ML-r2SCAN+rVV10 shifted to the HSE06 gap predicts that Ba$_2$PdH$_4$ (R32) has an ideal PCE at 0.5 μm absorber thickness (direct transitions only) of 11.2 %.

ML-r2SCAN shifted to the HSE06 gap gives Ba3Sr3ZnCdO8 (P1) an ideal PCE at 0.5 μm absorber thickness (direct transitions only) of 0.3 %.

ML-r2SCAN shifted to the HSE06 gap gives NaCdScF$_6$ (C2/c) an ideal PCE at 0.5 μm absorber thickness (direct transitions only) of 0.0 %.

ML-r2SCAN shifted to the HSE06 gap predicts that yttrium oxyorthogermanate (P2$_1$/c) has an ideal PCE at 0.5 μm absorber thickness (direct transitions only) of 0.0 %.

ML-r2SCAN shifted to the HSE06 gap predicts that NaK4F7 (P1) has an ideal PCE at 0.5 μm absorber thickness (direct transitions only) of 0.1 %.

ML-r2SCAN shifted to the HSE06 gap + SOC gives BiCsNa2I6 (R3, no. 146) an ideal PCE at 0.5 μm absorber thickness (direct transitions only) of 10.9 %.

ML-r2SCAN shifted to the HSE06 gap + SOC gives CaMg2Tl2I3Cl5 (P2) an ideal PCE at 0.5 μm absorber thickness (direct transitions only) of 0.1 %.

ML-r2SCAN+rVV10 shifted to the HSE06 gap predicts that Mg5Mn7Zn14Te22Se4 (P21/c) has an ideal PCE at 0.5 μm absorber thickness (direct transitions only) of 10.5 %.